Source of all values: a machine-learned model estimating the named method's output, not calculations or measurements. Some random noise has been added.

Going by ML-r2SCAN, the energy of segregation (dopant at the optimal interface site minus dopant in the semiconductor) for substitutional N on the Si site at the interface of Zr2Ag on Si(001) (remark: an idealized interface) should be -2.4 eV.
The ML-r2SCAN relaxed work of adhesion for a layer of Pd(111) on a substrate of rutile-type SnO2(110) with 6.2e14 atoms/cm² of F sandwiched between them (remark: not checked against measurements) is about 1.30 J/m2.
According to ML-HSE06, the association energy (energy released on pairing, with all species neutral) for the Sr-on-Si substitution directly beside interstitial Cl in 3C-SiC equals 2.3 eV.
For the S3V complex in Si (Fd-3m) with an interstitial Mo atom attached, the trapping energy (energy released when the neutral cluster binds one more neutral interstitial) expected from ML-HSE06 is about 1.3 eV.
The ML-HSE06 result for the binding energy (energy released when two neutral defects form a neutral pair) of an extra Cu atom between lattice sites directly beside interstitial Pt in silicon is 0.8 eV.
Question: For In(101) in contact with B-ended VB2(0001) (aluminium diboride structure) across an interface containing 1.0e15 O atoms per square centimetre (remark: not checked against measurements), what is the work of separation in ML-r2SCAN? Answer: 1.0 J/m².
The energy of segregation (dopant at the optimal interface site minus dopant in the semiconductor) that ML-r2SCAN assigns to Ta5Si3 (relaxed from COD 1528331) on Si(111) with the Sn_Si substitutional defect at the interface (remark: an idealized interface) is 0.02 eV.
The value we adopt for the ML-HSE06 incremental binding energy (separate cluster and interstitial minus the combined complex, all neutral) of Hf at an interstitial site held at a vacancy with two N on neighbouring lattice sites in silicon is 3.57 eV.
